# Surrogate-model predictions for known or invented materials (not calculations)

Compound  Symmetry  Theory  SOC-corrected cohesive energy [eV atom⁻¹]
rhombohedral CoV3Ti2  R-3m  ML-r2SCAN meta-GGA  4.80
cubic Zr2Cu2O7  Fd-3m  ML-r2SCAN meta-GGA  5.72
tetragonal GaSc8CN6  P4/mmm  ML-r2SCAN meta-GGA  6.30
monoclinic Ta3Mn4Si3Ni3Ge3  C2/m  ML-r2SCAN meta-GGA  5.03
tetragonal Hf2Si2Co  I4/mmm  ML-r2SCAN meta-GGA  6.00
monoclinic GaIr8Ge2  P2/m  ML-r2SCAN meta-GGA  5.71
orthorhombic TaSbSe  Pmn2_1  ML-r2SCAN meta-GGA  4.61
monoclinic Ni2TiCa  P2_1/m  ML-r2SCAN meta-GGA  4.22
cubic RuAlBa2O6  Fm-3m  ML-r2SCAN meta-GGA  5.66
tetragonal Bi4Ca3Sr9C6N2  I4/m  ML-r2SCAN+rVV10  4.31
tetragonal AsF4  I4/mmm  ML-r2SCAN+rVV10  3.49
SnMn4Ru  F-43m  ML-r2SCAN meta-GGA  3.63
tetragonal Fe2CoW  P4/mmm  ML-r2SCAN meta-GGA  5.17
Co4CuGa5  P4/mmm  ML-r2SCAN meta-GGA  3.82
tetragonal IrNiMn6  P4/mmm  ML-r2SCAN meta-GGA  4.07
hexagonal Hf4AlN2S  P-6m2  ML-r2SCAN meta-GGA  6.49